Estimated by a model fitted to DFT

surrogate HSE06 hybrid DFT gives F$_{O}$–Nb$_{Hf}$ in monoclinic HfO$_2$ (P2$_1$/c) a binding energy E$_b$ for neutral defects (positive = bound) of 1.45 eV.